Approximate values from a learned model for real and hypothetical materials:

With ML-r²SCAN+rVV10, we obtain for NaPbZnCl5 (C2/c) a predicted band gap of 4.2 eV.
With ML-r²SCAN+rVV10, we obtain for NH4GaBr3 (Pmm2) a predicted band gap of 2.4 eV.
Calculations on Sc6Ge3C4 (P-6m2) with ML-r2SCAN yield a predicted band gap of 0.0 eV.
Calculations on YErMg2Au2 (Cm) with ML-r²SCAN+rVV10 (remark: 4f levels left out) yield a predicted band gap of 0.0 eV.
Calculations on Sc3Ni8Zn (R3m) with ML-r2SCAN yield a predicted band gap of 0.0 eV.
With ML-r2SCAN, we obtain for BiIn5 (P4/mmm) a predicted band gap of 0.0 eV.
With ML-r2SCAN, we obtain for GeSe3 (P2_1/m) a predicted band gap of 0.0 eV.
Calculations on Y6Mo17PdO36 (P1) with ML-r2SCAN yield a predicted band gap of 0.4 eV.
With ML-r2SCAN, we obtain for CuPbF6 (P-1) a predicted band gap of 0.7 eV.
Calculations on Cs3Ca2NpS6 (C2/m) with ML-r²SCAN+rVV10 yield a predicted band gap of 0.8 eV.
With ML-r²SCAN+rVV10, we obtain for NaAuGaAlS4 (P222_1) a predicted band gap of 2.4 eV.
Calculations on Ca10Y12Zn17Au5 (Amm2) with ML-r2SCAN yield a predicted band gap of 0.0 eV.
With ML-r2SCAN, we obtain for MgSc3TlCr2In2 (P-3) a predicted band gap of 0.0 eV.
Calculations on Rb3Ge4 (P-4) with ML-r2SCAN yield a predicted band gap of 0.9 eV.
With ML-r2SCAN, we obtain for La4Mg2Cr3Rh (Immm) a predicted band gap of 0.0 eV.
With ML-r2SCAN, we obtain for AlSiSe3 (P-31m) a predicted band gap of 2.2 eV.